crystal & space group & method & hole density of states mass [m_e] \\
\hline
tetragonal Zn$_{2}$SnSrF$_{8}$ & I$\bar{4}$, tetragonal & ML-r2SCAN meta-GGA & 7.4 \\
cubic FeCsFr$_{2}$F$_{6}$ & Fm$\bar{3}$m, cubic & ML-r2SCAN+U & 19.5 \\
trigonal Mo$_{4}$MnK$_{4}$O$_{15}$ & P$\bar{3}$, trigonal & ML-r2SCAN+U & 14.8 \\
triclinic C$_{15}$H$_{12}$Cl$_{2}$N$_{2}$ & P$\bar{1}$, triclinic & ML-r2SCAN+rVV10 & 8.0 \\